Approximate values from a learned model for materials that may not exist.

With ML-r2SCANh, of the electrons alone, at long wavelengths, we obtain for I2 Lu1 O2 Sc1 in C2/m an index of refraction (n) of 2.06.
Calculations on Cu1 O4 Re1 in P3̄ with ML-HSE06 yield an index of refraction (n) of 1.99.
With ML-r2SCAN and r2SCAN+rVV10, we obtain for Cs1 O2 Y1 in R3̄m an index of refraction (n) of 1.95.
Calculations on Na5 S8 V1 W1 in P4̄ with ML-r2SCANh, of the electrons alone, at long wavelengths yield an index of refraction (n) of 2.04.